Calculated results with some random noise added

1. ferroelectric orthorhombic HfO2, Ti at a site normally held by Hf next to F substituting for O: approximate HSE06 complex binding energy, F_O(+1) + Ti_Hf(0) → F_O–Ti_Hf(+1) 0.25 eV